Calculated results with some random noise added

Compound; Symmetry; System; Functional; Remark; Result
InGaZnO4; P2/m; nearest-neighbour pair of a vacancy left by a missing In atom and Ga at a site normally held by Zn, an ordered alloy; approximate HSE06; Ga_Zn–v_In can rearrange into a lower defect; -1/-2 thermodynamic level below the CBM 1.96 eV
germanium; -; nearest-neighbour configuration of a single B atom replacing Ge and Ga on the Ge sublattice; approximate HSE06; -; binding energy (positive if they attract) (between neutral defects) -0.59 eV
monoclinic ZrO2; -; single C atom replacing O next to substitutional C on the O site; approximate HSE06; "C_O–C_O(+6) may not be converged; a level of C_O–C_O may be missing"; binding energy of the +6 complex 2.06 eV
wurtzite AlN; -; C_N substitutional defect and one Zr atom in place of a host Al atom side by side; approximate HSE06; -; binding energy in the neutral charge state 3.89 eV
monoclinic HfO2; -; Sr_Hf-Sr_Hf pair; approximate HSE06; the host may rearrange around Sr_Hf–Sr_Hf(-2); -2/-4 level relative to the VBM 2.63 eV
WSe2; P63/mmc; Pt_int in the 0 charge state, bulk 2H; approximate HSE06; -; rate-limiting migration barrier (within the (0 0 1) plane) 0.9 eV
rhombohedral LaAlO3; R-3c; Mg on Al's site next to interstitial H; approximate HSE06; -; binding energy (positive if they attract) (Mg_Al(+1) + H_i(+1) → Mg_Al–H_i(+2)) 0.26 eV
MgO; Fm-3m; F on O's site next to N on O's site; approximate HSE06; -; +1/0 level relative to the VBM 1.82 eV